Y8Fe7RuPt8C8 (space group P4/nmm) | ML-r²SCAN | optical dielectric constant (real part, 633 nm) 1.9
GaSc<sub>4</sub>AsS<sub>2</sub> (space group P2/m, monoclinic) | ML-r2SCAN+rVV10 | optical dielectric constant (real part, 633 nm) 2.6